ZnTe(001) with a ScNi overlayer; ML-r2SCAN with HSE06 band edges (remark: this method failed a lab check); electron Schottky barrier: 0.88 eV
Si(001) with a Ni$_3$Sn$_4$ overlayer, with Ag segregation; ML-r2SCAN with HSE06 band edges (remark: this method failed a lab check); electron Schottky barrier: 0.59 eV
ZnSe(001) with a MgIr$_2$ overlayer; ML-r2SCAN with HSE06 band edges (remark: this method failed a lab check); electron Schottky barrier: 0.98 eV
LaIr2 on Ge(111); ML-r2SCAN with HSE06 band edges (remark: this method failed a lab check); electron Schottky barrier: 0.51 eV
ZnO(0001) with a SrGe overlayer; ML-r2SCAN with HSE06 band edges (remark: this method failed a lab check); electron Schottky barrier: -0.80 eV
SiGe(001) with a RhIn overlayer; ML-r2SCAN with HSE06 band edges (remark: this method failed a lab check); electron Schottky barrier: 0.78 eV
diamond(110) with a RhGa overlayer; ML-r2SCAN with HSE06 band edges (remark: this method failed a lab check); electron Schottky barrier: 4.25 eV
InAlAs$_2$(001) with a VAu$_2$ overlayer; ML-r2SCAN with HSE06 band edges (remark: this method failed a lab check); electron Schottky barrier: 0.66 eV
c-BN(001) with a MoPt$_2$Si$_3$ overlayer; ML-r2SCAN with HSE06 band edges (remark: this method failed a lab check); electron Schottky barrier: 3.09 eV
α-Ga$_2$O$_3$(0001) with a Ni$_2$Ga$_3$ overlayer; ML-r2SCAN with HSE06 band edges (remark: this method failed a lab check); electron Schottky barrier: 1.10 eV
AlGaAs$_2$(001) with a Nb$_5$Si$_3$ overlayer; ML-r2SCAN with HSE06 band edges (remark: this method failed a lab check); electron Schottky barrier: 0.87 eV
Zr3Si2 on ZnO(0001); ML-r2SCAN with HSE06 band edges (remark: this method failed a lab check); electron Schottky barrier: -0.69 eV